Approximate values: calculated results with some random noise added.

Q: What is the approximate HSE06 + spin-orbit coupling shift of the electron barrier for B for Si in plane 3 (site 1, with 4 Si as neighbours) at a contact of amorphous Ti0.50Si0.50 on Si, sample 23? A: about 0.47 eV.
For the shift of the electron barrier of Sn_Si at the a-Mo0.33Si0.67/Si contact (plane 4, site 3, 4 Si neighbours, sample 2), approximate HSE06 + spin-orbit coupling yields -0.09 eV.
Question: For Ga for Si in plane 2 (site 1, with 4 Si as neighbours) at a contact of amorphous Ti0.50(Si,Ge)0.50 on Si0.5Ge0.5, sample 3, what is the shift of the electron barrier in approximate r2SCAN (VASP, relaxed)? Answer: about 0.14 eV.
System: Se for Si in the film (site 1, with 4 Ti and 3 Si as neighbours) at a contact of amorphous Ti0.50(Si,Ge)0.50 on Si0.5Ge0.5, sample 4; functional: approximate r2SCAN (VASP, relaxed); shift of the electron barrier: 0.1 eV.
Checked the approximate HSE06 (Ansatz, unrelaxed) shift of the electron barrier for Ga_Si at the a-Ti0.50Si0.50/Si contact (plane 3, site 4, 4 Si neighbours, sample 14) and got 0.52 eV.
